Estimates from a network trained on simulations for known or invented materials (not simulated directly):

Ti(0001) bonded to rutile-type ZnF₂(100) by ML-r2SCAN+rVV10 with HSE06 band edges => φ_Bn 1.07 eV
orthorhombic CsLuCdSe₃ [Cmcm, No. 63] by ML-r2SCAN+rVV10 => formation energy per atom -1.57 eV per atom
Rb₂PtC₂(101̄0) on top of Ca₂Nb₂O₇(110) by ML-r2SCAN+rVV10 with HSE06 band edges => VBM of Rb₂PtC₂ relative to Ca₂Nb₂O₇ 2.28 eV
V6SiN7 [R-3m] by ML-r2SCAN meta-GGA => predicted band-gap energy 0.00 eV
orthorhombic Hg₂Pd₃ [Cmce, No. 64], (010) surface plane by ML-RPBE => CH₃ adsorption energy using the revised PBE functional of Hammer, Hansen and Nørskov 1.24 eV
tetragonal AgCu₂SbS₄ [I4̄2m, No. 121], nickel on the copper site by ML-r2SCAN with HSE06 band edges (remark: further charges may be stable) => ε(0/-) − E_v 0.88 eV
monoclinic MgFe₉Co₃Cu₂Si₂ [Pc, No. 7], (100) surface plane by ML-r2SCAN meta-GGA => work function φ 4.33 eV
tetragonal LaAuGa₃ [I4̄m2, No. 119] by ML-r2SCAN meta-GGA => Drude plasma frequency 4.55 eV
Fd-3m YIr2(100) on Fm-3m MgS(100) by ML-r2SCAN+rVV10 with HSE06 band edges (remark: this method failed a lab check) => φ_Bn 1.28 eV
TmIn₃(110) on top of NbB(001) by ML-r2SCAN+rVV10 (remark: this method failed a lab check) => W_sep 2.82 J m-2
NpCuPd7S9 [Fddd] by ML-r2SCAN meta-GGA => formation energy per atom -0.64 eV per atom
GaAs/AlP₀.₅As₀.₅ (substrate: Ge(001)) by ML-HSE06+SOC (remark: this method failed a lab check) => CBM of AlAs₀.₅P₀.₅ relative to GaAs -0.16 eV